- MnSrSbF (#129): ML-r²SCAN+rVV10 vibrational free energy (1000 K) -414 meV/atom
- zinc orthogermanate (#62): ML-r²SCAN vibrational free energy (1000 K) -225 meV/atom
- Ga3Li2La (#63): ML-r²SCAN vibrational free energy (1000 K) -386 meV/atom
- BiMgSr2N (#11): ML-r²SCAN+rVV10 vibrational free energy (1000 K) -406 meV/atom
- Ga2MgTe3S (#1): ML-r²SCAN+rVV10 vibrational free energy (1000 K) -433 meV/atom
- MnRh2S4 (Fd-3m): ML-r²SCAN vibrational free energy (1000 K) -289 meV/atom
- Mn4Cu3SnO12 (#204): ML-r²SCAN+U vibrational free energy (1000 K) -198 meV/atom
- CaSr2As2 (#36): ML-r²SCAN+rVV10 vibrational free energy (1000 K) -460 meV/atom
- Y2TeS2 (#71): ML-r²SCAN+rVV10 vibrational free energy (1000 K) -411 meV/atom
- CaCrF5 (P212121): ML-r²SCAN+U vibrational free energy (1000 K) -261 meV/atom
- ScBi3O7 (#20): ML-r²SCAN vibrational free energy (1000 K) -290 meV/atom
- CAS2 (#165): ML-r²SCAN vibrational free energy (1000 K) -134 meV/atom
- Ba2Dy2Te3Au2Se3 (#160): ML-r²SCAN+rVV10 vibrational free energy (1000 K) -545 meV/atom
- Sc2CaSe4 (#10): ML-r²SCAN+rVV10 vibrational free energy (1000 K) -394 meV/atom
- AlMn2AgS4 (#121): ML-r²SCAN+rVV10 vibrational free energy (1000 K) -358 meV/atom
- MgZn2SeO6 (#15): ML-r²SCAN+U vibrational free energy (1000 K) -189 meV/atom
- Al2CaBaGeO7 (#19): ML-r²SCAN vibrational free energy (1000 K) -207 meV/atom
- CdK4Br6 (#167): ML-r²SCAN+rVV10 vibrational free energy (1000 K) -541 meV/atom
- Zn2ZrO7Te (#4): ML-r²SCAN vibrational free energy (1000 K) -229 meV/atom
- WIn4Lu2O12 (#148): ML-r²SCAN vibrational free energy (1000 K) -242 meV/atom
- niobium oxide trifluoride (#7): ML-r²SCAN+rVV10 vibrational free energy (1000 K) -254 meV/atom
- Sc2Ag2TeSe3 (#5): ML-r²SCAN+rVV10 vibrational free energy (1000 K) -485 meV/atom
- MnW3 (#223): ML-r²SCAN vibrational free energy (1000 K) -387 meV/atom
- Zr2HfFr6S9 (#63): ML-r²SCAN+rVV10 vibrational free energy (1000 K) -488 meV/atom